Calculated results with some random noise added

A nearest-neighbor pair of a Sc_Hf substitution and nitrogen substituting for oxygen in ferroelectric orthorhombic HfO2 was studied in approximate HSE06, where its +2/+1 level relative to the VBM equals 2.05 eV.